1. monolayer h-BN on Mg(0001): ML-r²SCAN+rVV10 work of separation without relaxation 0.2 J m⁻²
2. Ba2Mg3O5 [Pmmm, #47]: ML-r2SCAN hole eff. mass 1.7 m₀
3. Ga(010) on Pt2Si(112) (ThH2 structure): ML-r²SCAN+rVV10 (remark: this method failed a lab check) separation work 2.6 J m⁻²
4. PbTiO3–LaAl0.5Ga0.5O3 heterointerface (substrate: SrTiO3(001)): an ML model of a dielectric-dependent hybrid+SOC (remark: this method failed a lab check) valence band offset ΔEv (positive if lower in LaAl0.5Ga0.5O3) 1.2 eV
5. Y3MgPtC9N17 [Fmm2], N vacancy: ML-HSE06 (remark: further charges may be stable) trap level Et − Ev (+1/0) 2.4 eV
6. SrGd2O4 (001)/SiC (110) (F-43m): ML-r²SCAN+rVV10 with HSE06 band edges (remark: 4f levels left out) valence band offset ΔEv (positive if lower in SiC) -1.6 eV
7. C2Nb5Sr [Immm, #71], (001) face: ML-r2SCAN vacuum work function 2.6 eV
8. N3VZn2 [Cmc21, #36], lithium interstitial: ML-HSE06 (remark: further charges may be stable) trap level Et − Ev (+1/0) 2.2 eV
9. KTa0.25Nb0.75O3–BiInO3 heterointerface (substrate: Sr0.5Pb0.5HfO3(001)): an ML model of a dielectric-dependent hybrid+SOC (remark: this method failed a lab check) conduction band offset ΔEc (positive if lower in KTa0.25Nb0.75O3) 1.1 eV
10. Bi2O5Sr2 [P21/m, #11], oxygen-site fluorine: ML-HSE06 (remark: further charges may be stable) trap level Et − Ev (+1/0) 2.8 eV
11. Ag6Au2La15Pd11 [Pbam, #55]: ML-r2SCAN G-modulus 19 GPa
12. Ni4PtSc3 [P4/mmm, #123], (110) face: ML-r2SCAN γ_surf 1.6 J m⁻²